Cs3CuF7 (P4/mbm, No. 127) was studied in ML-r2SCAN, where its bulk modulus equals 27 GPa. Within ML-r2SCANh, K9Ti5ON9 (Ima2, No. 46) is found to have a net magnetization of 0.000 Bohr magnetons per atom. BaLaGa3O7 (Cmm2, No. 35) was studied in ML-r2SCAN, where its largest longitudinal piezoelectric voltage constant equals 59 mV m/N. BaAlS2 (Cmcm, No. 63) was studied in ML-r2SCAN+rVV10, where its electronic density of states at the Fermi level N(E_F) equals 0.192 per eV per atom.